Surrogate-model predictions

- wurtzite GaN (P63mc), nearest-neighbor pair of Sn substituting for Ga and K in place of one Ga atom: ML-predicted HSE06 (remark: shallow levels aren't counted) position of the +1/0 level above the VBM 0.77 eV
- cuprite Cu2O, Na_Cu-Mn_i complex: ML-predicted HSE06 Fermi-level-dependent binding energy at mid-gap 0.25 eV
- hexagonal BN, Si occupying one N site next to one Na atom in place of a host B atom: surrogate HSE06 binding energy (positive if they attract) (Na_B(0) + Si_N(+2) + h⁺ → Na_B–Si_N(+3)) 7.69 eV
- rhombohedral LaAlO3, C on Al's site next to F on O's site: estimated HSE06 (remark: shallow levels aren't counted) thermodynamic charge transition level (+2/0) from the valence band 4.5 eV
- α-Al2O3, W_Al-Ni_i complex: ML-predicted HSE06 (remark: shallow levels aren't counted) energy of the +2/+1 transition above the valence band top 3.58 eV
- baddeleyite-type HfO2, B atom occupying a Hf site paired with Si at a Hf site: estimated HSE06 binding energy (positive if they attract) (B_Hf(0) + Si_Hf(0) → B_Hf–Si_Hf(0)) 1.04 eV
- Ge-I, sulfur atom occupying a germanium site paired with a potassium atom at an interstitial site: ML-predicted HSE06 binding energy (positive if they attract) (Fermi level at mid-gap) 0.61 eV
- 4H-SiC, complex of As in place of one Si atom and substitutional H on the C sublattice: ML-HSE06 binding energy (positive if they attract) (between neutral defects) 3.45 eV
- α-quartz SiO2, Ga on interstitial sites carrying total charge +3: estimated HSE06 energy barrier for diffusion (excluding formation) 0.19 eV
- crystalline InGaZnO4, with Ga and Zn ordered in rows, single Sc atom replacing Zn in the first coordination shell of the P-on-In substitution: ML-predicted HSE06 (remark: shallow levels aren't counted) ε(+3/+1) above the valence band maximum 2.49 eV
- zinc-blende GaP, B_Ga-Mg_Ga complex: ML-HSE06 binding energy with pair and constituents neutral 0.09 eV
- diamond cubic Si (Fd-3m), first-neighbour pair formed by the C interstitial and Be at a site normally held by Si: surrogate HSE06 (remark: shallow levels aren't counted) E(0/-1) − E_VBM 0.6 eV
- 2H-WS2 (P63/mmc), nearest-neighbour pair of In substituting for W and a single Re atom replacing W: surrogate HSE06 defect-pair binding energy for In_W(-2) + Re_W(+1) → In_W–Re_W(-1) 0.96 eV
- cubic InP (F-43m), nearest-neighbor pair of a Be_i interstitial and Be on the In site: ML-estimated HSE06 binding energy evaluated at mid-gap 1.15 eV
- zircon, ZrSiO4, 0 state of S_O + V_O complex: ML-r2SCAN rate-limiting migration barrier 4.02 eV
- hexagonal La2O3 (P-3m1), one N atom in an interstitial position with the Cl_O substitutional defect as its nearest neighbour: ML-predicted HSE06 reaction energy gain for Cl_O(-1) + N_i(-1) → Cl_O–N_i(-2) 0.46 eV
- wurtzite AlN (P63mc), Cl_i defect in the first coordination shell of a vacancy left by a missing N atom: estimated HSE06 (remark: shallow levels aren't counted) +1/0 level, VBM-referenced 2.9 eV
- zinc-blende ZnTe, Ru atom at an interstitial site in charge state +2: ML-predicted r2SCAN migration enthalpy 0.96 eV
- orthorhombic Si2N2O, interstitially diffusing Se, q = +2: surrogate r2SCAN activation energy for migration 0.89 eV
- diamond (C), complex of interstitial Li and the Zn-on-C substitution at nearest-neighbour separation: ML-predicted HSE06 (remark: shallow levels aren't counted) 0/-1 level, VBM-referenced 1.76 eV
- Ga2O3 (C2/m), interstitial argon diffusion, β-phase, charge +2: surrogate r2SCAN migration barrier 0.83 eV
- zinc-blende SiGe (F-43m), nearest-neighbour pair of Bi substituting for Ge and the Cd-on-Ge substitution, an ordered alloy: ML-predicted HSE06 stabilization energy of the pair in Bi_Ge(+1) + Cd_Ge(-1) → Bi_Ge–Cd_Ge(0) 0.39 eV
- Hf0.5Zr0.5O2 in hafnia's polar orthorhombic form, with Hf and Zr in alternate (001) planes, S at a site normally held by O immediately neighbouring one Zn atom in place of a host Hf atom: estimated HSE06 (remark: shallow levels aren't counted) thermodynamic charge transition level (0/-2) from the valence band 2.6 eV
- TiO2 (P42/mnm), F migration by the vacancy mechanism, rutile, on O's site, paired with a vacancy of O, charge +1: ML-estimated r2SCAN kinetic barrier to long-range diffusion 1.99 eV
- WSe2, As on interstitial sites in the -1 charge state, bulk 2H: ML-HSE06 migration barrier 1 eV
- HfSiO4, +4 state of interstitial Nb, zircon-type: ML-predicted r2SCAN long-range migration barrier 0.91 eV
- monoclinic ZrO2, Ta substituting for Zr immediately neighbouring one Ba atom in place of a host Zr atom: ML-predicted HSE06 binding energy with pair and constituents neutral 3.25 eV
- zinc-blende ZnS (F-43m), La_Zn-Zr_Zn pair: ML-HSE06 reaction energy gain for La_Zn(+1) + Zr_Zn(+2) → La_Zn–Zr_Zn(+3) -0.63 eV
- YOF, interstitial Ru atom with charge +2, rhombohedral: estimated r2SCAN long-range migration barrier 2.35 eV
- C-type Sc2O3, N_i-Na_i pair: surrogate HSE06 binding energy at E_F = the conduction band's bottom 1.04 eV
- YF3 (Pnma), N interstitial with charge +3, orthorhombic: ML-HSE06 diffusion barrier 0.96 eV
- TiN (Fm-3m), Ga migration by the vacancy mechanism, rock-salt, on N's site, paired with a vacancy of N: ML-predicted r2SCAN rate-limiting migration barrier 3.57 eV